| compound | theory | remark | threshold-voltage change (ΔV$_{TH}$) [V] |
|---|---|---|---|
| amorphous SiO$_{2}$/HfO$_{2}$ stack with an oxide layer whose cations are 75% boron and 25% lutetium | ML-r2SCAN meta-GGA | a learned potential made the glass; this method failed a lab check; the HfO2 is largely crystalline | -0.18 |
| amorphous SiO$_{2}$/HfO$_{2}$ stack with an oxide layer whose cations are 50% dysprosium and 50% lutetium | ML-r2SCAN meta-GGA | a learned potential made the glass; this method failed a lab check; the HfO2 is largely crystalline | -0.31 |
| amorphous SiO2/HfO2 with an oxide layer of 50% Al and 50% Ho | ML-r2SCAN meta-GGA | a learned potential made the glass; this method failed a lab check; the HfO2 is largely crystalline | -0.15 |
| amorphous SiO$_{2}$/HfO$_{2}$ stack with an oxide layer whose cations are 50% beryllium and 50% indium | ML-r2SCAN meta-GGA | a learned potential made the glass; this method failed a lab check; the HfO2 is largely crystalline | -0.04 |
| SiO$_{2}$/HfO$_{2}$ (amorphous, oxide dipole layer with Ca/Ho = 50/50, Ca + Ho dose: 10.9×10¹⁴ atoms/cm²) | ML-r2SCAN meta-GGA | a learned potential made the glass; this method failed a lab check; the HfO2 is largely crystalline | -0.64 |
| amorphous SiO$_{2}$/HfO$_{2}$ stack with an oxide layer whose cations are 50% magnesium and 50% thorium | ML-r2SCAN meta-GGA | a learned potential made the glass; this method failed a lab check; the HfO2 is largely crystalline | -0.34 |
| SiO$_{2}$/HfO$_{2}$ (amorphous, oxide dipole layer with Ce/Nb = 50/50, Ce + Nb dose: 10.9×10¹⁴ atoms/cm²) | ML-r2SCAN meta-GGA | a learned potential made the glass; this method failed a lab check; the HfO2 is largely crystalline | -0.44 |
| amorphous SiO$_{2}$/HfO$_{2}$ stack with an oxide layer whose cations are 75% molybdenum and 25% aluminum | ML-r2SCAN meta-GGA | a learned potential made the glass; this method failed a lab check; the HfO2 is largely crystalline | -0.08 |
| amorphous SiO$_{2}$/HfO$_{2}$ stack with an oxide layer whose cations are 75% ytterbium and 25% zirconium | ML-r2SCAN meta-GGA | a learned potential made the glass; this method failed a lab check; the HfO2 is largely crystalline | -0.20 |
| amorphous SiO$_{2}$/HfO$_{2}$ stack with an oxide layer whose cations are 50% aluminum and 50% lanthanum | ML-r2SCAN meta-GGA | a learned potential made the glass; this method failed a lab check; the HfO2 is largely crystalline | -0.35 |
| amorphous SiO2/HfO2 with an oxide layer of 75% P and 25% B | ML-r2SCAN meta-GGA | a learned potential made the glass; this method failed a lab check; the HfO2 is largely crystalline | -0.43 |
| SiO$_{2}$/HfO$_{2}$ (amorphous, oxide dipole layer with Al/Mg = 50/50, Al + Mg dose: 10.9×10¹⁴ atoms/cm²) | ML-r2SCAN meta-GGA | a learned potential made the glass; this method failed a lab check; the HfO2 is largely crystalline | -0.13 |
| amorphous SiO$_{2}$/HfO$_{2}$ stack with an oxide layer whose cations are 50% gadolinium and 50% thorium | ML-r2SCAN meta-GGA | a learned potential made the glass; this method failed a lab check; the HfO2 is largely crystalline | -0.40 |
| amorphous SiO$_{2}$/HfO$_{2}$ stack with an oxide layer whose cations are 75% lutetium and 25% uranium | ML-r2SCAN meta-GGA | a learned potential made the glass; this method failed a lab check; the HfO2 is largely crystalline | -0.14 |
| amorphous SiO$_{2}$/HfO$_{2}$ stack with an oxide layer whose cations are 75% tantalum and 25% promethium | ML-r2SCAN meta-GGA | a learned potential made the glass; this method failed a lab check; the HfO2 is largely crystalline | -0.21 |
| amorphous SiO$_{2}$/HfO$_{2}$ stack with an oxide layer whose cations are 50% calcium and 50% gallium | ML-r2SCAN meta-GGA | a learned potential made the glass; this method failed a lab check; the HfO2 is largely crystalline | -0.46 |